Estimates, from a fitted model

# ML-estimated band gap [eV]
MgZr₀.₁Ti₁.₉ZnO₆: 3.71
InGaNi₀.₉Mn₀.₁O₄: 2.96
NaMgH5C2As2O6: 4.72
La₄B₆S₂₁Ge₃: 2.95
Sr₁.₉₅Ba₀.₀₅CdS₃: 3.09
MnEu₂Si₂Se₆O: 2.23
La3W0.75S0.25Cl3O6 [P63/m]: 3.85
Ag₂Tl₃GeSb₅S₁₂: 1.76
YLiCs₂F₆: 10.36
K2SrGeSe4: 2.75
K₂S₀.₉Se₂.₁: 1.78
AgK₂Se₄Ta [P2₁/c]: 2.23
Zn₀.₈Mn₀.₂S: 3.47
LaLiCs₂Cl₆: 7.42
ZrCdO3: 4.31
BaK2SiS4: 4.23